Estimates for ideal, clean interfaces

At the ML-r²SCAN+rVV10 level, LaScO₃(001) [Pnma] on top of LaRhO₃(001) [Pnma] shows a work per unit area to separate the interface into two free surfaces of 3.3 J/m2.
At the ML-r²SCAN+rVV10 level, NbN(100) [Fm3̄m] on top of Ni₂B(101) [I4/mcm] shows a work per unit area to separate the interface into two free surfaces of 3.2 J/m2.
According to ML-r²SCAN+rVV10, C2/c MgGeO3(11-1) on I4/mmm Cs2HgO2(101) has a work per unit area to separate the interface into two free surfaces of 1.1 J/m2.
At the ML-r²SCAN+rVV10 level, Fm-3m TaN(100) on Pm-3n Mo3Ga(100) shows a work per unit area to separate the interface into two free surfaces of 3.4 J/m2.